Surrogate-model predictions

K2Se3(100) with a CuAlS2(110) overlayer by estimated r²SCAN+rVV10 => work of separation 0.81 J/m²
P63/mmc Hf2S(10-12) on F-43m InSb(100) by estimated r²SCAN+rVV10 (remark: this method failed a lab check: work of separation) => work of separation 2.38 J/m²
Si3Ge(112) [diamond structure (110)] with a LiRhO2(0001) overlayer by estimated r²SCAN+rVV10 => work of separation 0.56 J/m²
CaCO3(0001) with an In(101) overlayer by estimated r²SCAN+rVV10 (remark: this method failed a lab check: work of separation) => work of separation 0.33 J/m²
ScF3(110) with a rhombohedral MoS2(0001) overlayer by estimated r²SCAN+rVV10 => work of separation 0.17 J/m²
Nb4O5(201) with a Ni(111) overlayer by estimated r²SCAN+rVV10 => work of separation 2.77 J/m²
cubic SrZrO3(110) with a MgAu(110) overlayer by estimated r²SCAN+rVV10 (remark: this method failed a lab check: work of separation) => work of separation 1.44 J/m²
R-3m PdCoO2(01-12) on P63/mmc InGaO3(11-20) by estimated r²SCAN+rVV10 (remark: this method failed a lab check: work of separation) => work of separation 1.29 J/m²
YGe3(001) with a Ti3AlN(111) overlayer by estimated r²SCAN+rVV10 => work of separation 2.86 J/m²
Mg2Sn(111) with a MnPd(110) overlayer by estimated r²SCAN+rVV10 (remark: this method failed a lab check: work of separation) => work of separation 1.81 J/m²
SrHBr(001) with a Mg(0001) overlayer by estimated r²SCAN+rVV10 (remark: this method failed a lab check: work of separation) => work of separation 0.18 J/m²
NiAl(110) with a Ti3Se4(10-10) overlayer by estimated r²SCAN+rVV10 => work of separation 1.42 J/m²
La2O2S(0001) with a CaGa4O7(100) overlayer by estimated r²SCAN+rVV10 => work of separation 1.73 J/m²
Pm-3m NbRh3(110) on Pm-3m HoTl(110) by estimated r²SCAN+rVV10 => work of separation 4.18 J/m²
PtS2(0001) with a Ti3InN(100) overlayer by estimated r²SCAN+rVV10 (remark: this method failed a lab check: work of separation) => work of separation 2.33 J/m²
Cu3Al(100) with a Nb3Ge(110) overlayer by estimated r²SCAN+rVV10 => work of separation 3.54 J/m²